Pd₄ZnCu₃ (P4/mmm, #123) was studied in ML-r2SCAN, where its rms Fermi velocity equals 8.1 ×10⁵ m/s.